Estimates for ideal, clean interfaces

crystal  theory  remark  ideal work of separation [J m-2]
La(001)–N-ended ε-Fe2N-structured Ta<sub>2</sub>N(11−21) interface  ML-predicted r²SCAN+rVV10  this method has passed no lab check, and failed one on pairs that react  2.5
film of TaO<sub>2</sub>(110) on Ir<sub>4</sub>Si<sub>5</sub>(001)  ML-predicted r²SCAN+rVV10  -  1.99
film of Fe<sub>4</sub>N(111) on ThTe(111)  ML-predicted r²SCAN+rVV10  -  3.01
film of PdCoO<sub>2</sub>(0001) on InF<sub>3</sub>(01-12)  ML-predicted r²SCAN+rVV10  this method failed a lab check: work of separation  1.99
Fm-3m Na2S(110) on P21/m HfSe3(001)  ML-predicted r²SCAN+rVV10  -  0.33
P63/mmc K3Sb(0001) on Fm-3m RbI(100)  ML-predicted r²SCAN+rVV10  -  0.24
P63/m Nb3Se4(10-10) on Fd-3m Ge(110)  ML-predicted r²SCAN+rVV10  this method failed a lab check: work of separation  1.44
film of Rb<sub>2</sub>Se(110) on InSb(110)  ML-predicted r²SCAN+rVV10  -  0.46
film of Ta<sub>2</sub>Ni(110) on AuSn(10-11)  ML-predicted r²SCAN+rVV10  -  3.59
film of Pt(111) on Mo<sub>5</sub>Si<sub>3</sub>(101)  ML-predicted r²SCAN+rVV10  -  4.8
film of Pb(111) on TiAl<sub>3</sub>(112)  ML-predicted r²SCAN+rVV10  -  1.52
film of ZrAl<sub>3</sub>(001) on CaTe(100)  ML-predicted r²SCAN+rVV10  this method failed a lab check: work of separation  0.52
film of ZrTe<sub>5</sub>(010) on Nb<sub>2</sub>C(100)  ML-predicted r²SCAN+rVV10  -  1.98
film of Rh(100) on hexagonal BN(0001)  ML-predicted r²SCAN+rVV10  this method failed a lab check: work of separation  0.78
film of Be(10-11) on MgPd(110)  ML-predicted r²SCAN+rVV10  -  2.89
film of HoRh(110) on Au(111)  ML-predicted r²SCAN+rVV10  -  2.79